| crystal | space group | case | method | result |
|---|---|---|---|---|
| C5H5NO3SZn | #14 | V(O)^0, O-rich | ML-r²SCAN+rVV10 | formation energy 3.4 eV |
| (0001)-oriented CrAl3O6 surface | #163 | - | ML-r²SCAN+U | IP 6.0 eV |